# Learned estimates of DFT results for possibly hypothetical materials (not first-principles results)

With ML-r²SCAN, we obtain for CaRbS<sub>3</sub>Sc in No. 11 a conduction-band effective mass of 0.75 m₀.
Calculations on C19H15BrN2O in P21 with ML-r2SCAN+rVV10 yield a conduction-band effective mass of 6.7 m₀.
Calculations on Cs2Y2ZrS6 in C2/m with ML-r2SCAN+rVV10 yield a conduction-band effective mass of 0.72 m₀.
With ML-r2SCAN+rVV10, we obtain for Cs1 Mg3 S1 Se1 Te3 Y1 in P63mc a conduction-band effective mass of 0.55 m₀.